ThAg5Sn2Ge3As8 (space group P-1), As vacancy by ML-r2SCAN with HSE06 band edges (remark: further charges may be stable) => transition level above valence band (0/-1) 0.2 eV
melt-quenched amorphous Si₀.₆₆Ta₀.₃₁Al₀.₀₃O₁.₂₇₈N₀.₅₇₄ by ML-HSE06 (remark: a learned potential made the glass) => estimated gap with tail states 3.4 eV
VB₂/GaP(001) interface by ML-r²SCAN => interface energy 1.6 J/m²
intermetallic MnCo₅Al₄ (space group P1̄) by ML-r²SCAN => formation energy -0.4 eV per atom
amorphous Si81Ta11Mg8 oxide by ML-r²SCAN (remark: a learned potential made the glass) => estimated gap with tail states 3.9 eV
HgZn2Te2S (space group Cmc21), (100) surface, from the bulk band edges by ML-r2SCAN+rVV10 => ionization energy 5.4 eV
V₂C/ZnTe(001) interface by ML-r²SCAN => interface energy 1.6 J/m²
Ir in Pt at 400 K by ML-r²SCAN => free energy of segregation to grain boundaries 0.0 eV